Crystal & Symmetry & System & Method & Result \\
\hline
hexagonal ZnTeO$_3$ & P6$_3$22 & - & ML-r2SCAN+rVV10 & modulus of elasticity in shear 23 GPa \\
monoclinic zirconium scandium nickel arsenide (ZrScNi$_2$As$_2$) & Pm & - & ML-r2SCAN+rVV10 & estimated band gap 0.0 eV \\
hexagonal TiV$_6$Sn$_6$ intermetallic & P6/mmm & (20-21) surface plane & ML-DFT-r2SCAN & workfunction 4.3 eV \\
monolayer α-In2Se3 (tetrahedral In down) on Co(10-10) & - & - & ML-r2SCAN+rVV10 & unrelaxed work of separation W$_{sep}$ 3.0 J/m² \\